Properties predicted by machine learning for known or invented materials

* hafnium niobium zirconium aluminum oxide glass (Nb/(Hf+Nb+Zr+Al) = 0.3, Zr/(Hf+Nb+Zr+Al) = 0.21, Al/(Hf+Nb+Zr+Al) = 0.18): ML-r2SCAN with HSE06's shift (remark: a learned potential made the glass; this method failed a lab check) estimated optical band gap (Tauc) 4.4 eV
* lanthanum niobium silicon oxide glass (Nb/(La+Nb+Si) = 0.34, Si/(La+Nb+Si) = 0.25): ML-r2SCAN with HSE06's shift (remark: a learned potential made the glass; this method failed a lab check) estimated optical band gap (Tauc) 4.7 eV
* Te-Se-Ga-Ge glass (25 at.% Se, 23 at.% Ga and 17 at.% Ge, balance Te): ML-r2SCAN with HSE06's shift (remark: a learned potential made the glass; this method failed a lab check) estimated optical band gap (Tauc) 0.9 eV
* hafnium niobium silicon oxide glass (Nb/(Hf+Nb+Si) = 0.29, Si/(Hf+Nb+Si) = 0.24): ML-r2SCAN with HSE06's shift (remark: a learned potential made the glass; this method failed a lab check) estimated optical band gap (Tauc) 4.5 eV
* HfAlON glass (22.2 at.% Hf, 18.2 at.% Al, 35.1 at.% O and 24.4 at.% N): ML-r2SCAN with HSE06's shift (remark: a learned potential made the glass; this method failed a lab check) estimated optical band gap (Tauc) 3.7 eV
* Sb-Ag glass (42 at.% Ag, balance Sb): ML-r2SCAN with HSE06's shift (remark: a learned potential made the glass; this method failed a lab check) estimated optical band gap (Tauc) 0.5 eV
* HfMgNbON glass (16.9 at.% Hf, 15.7 at.% Mg, 9.7 at.% Nb, 25.4 at.% O and 32.3 at.% N): ML-r2SCAN with HSE06's shift (remark: a learned potential made the glass; this method failed a lab check) estimated optical band gap (Tauc) 3.1 eV
* silicon potassium oxide glass (Si0.89K0.11O1.835): ML-r2SCAN with HSE06's shift (remark: a learned potential made the glass; this method failed a lab check) estimated optical band gap (Tauc) 7.3 eV
* niobium aluminum oxide glass (Nb0.9Al0.1O2.4): ML-r2SCAN with HSE06's shift (remark: a learned potential made the glass; this method failed a lab check) estimated optical band gap (Tauc) 4.2 eV
* tantalum gallium oxide glass (Ta0.9Ga0.1O2.4): ML-r2SCAN with HSE06's shift (remark: a learned potential made the glass; this method failed a lab check) estimated optical band gap (Tauc) 4.7 eV
* AlBaON glass (28.3 at.% Al, 20.5 at.% Ba, 28.2 at.% O and 23.1 at.% N): ML-r2SCAN with HSE06's shift (remark: a learned potential made the glass; this method failed a lab check) estimated optical band gap (Tauc) 3.1 eV
* YAlON glass (24.9 at.% Y, 18 at.% Al, 42.9 at.% O and 14.3 at.% N): ML-r2SCAN with HSE06's shift (remark: a learned potential made the glass; this method failed a lab check) estimated optical band gap (Tauc) 4.0 eV
* magnesium boron indium oxide glass (B/(Mg+B+In) = 0.21, In/(Mg+B+In) = 0.1): ML-r2SCAN with HSE06's shift (remark: a learned potential made the glass; this method failed a lab check) estimated optical band gap (Tauc) 4.1 eV
* SiHfON glass (20.4 at.% Si, 18.1 at.% Hf, 30.8 at.% O and 30.8 at.% N): ML-r2SCAN with HSE06's shift (remark: a learned potential made the glass; this method failed a lab check) estimated optical band gap (Tauc) 3.9 eV
* amorphous Nb91Si9 oxynitride with 12% N: ML-r2SCAN with HSE06's shift (remark: a learned potential made the glass; this method failed a lab check) estimated optical band gap (Tauc) 3.7 eV
* tantalum silicon germanium oxide glass (Si/(Ta+Si+Ge) = 0.21, Ge/(Ta+Si+Ge) = 0.05): ML-r2SCAN with HSE06's shift (remark: a learned potential made the glass; this method failed a lab check) estimated optical band gap (Tauc) 4.8 eV